Machine-learning estimates (not first-principles results):

We ran ML-r2SCAN+rVV10 on Pd2Co2S15 (P1) and found that its estimated minimum direct energy gap is 0.7 eV. We ran ML-HSE06 hybrid DFT on Al2SnI6 (I4/mcm) and found that its estimated minimum direct energy gap is 2.9 eV.